## amorphous Be0.9Ge0.1O1.1/Si heterojunction
ML-r2SCAN with hybrid band edges results
remark: a learned potential made the glass; this method failed a lab check
electron barrier: 2.15 eV

## C3H7N3O4S (space group P2_1/c, #14)
ML-HSE06 results
predicted band gap: 5.73 eV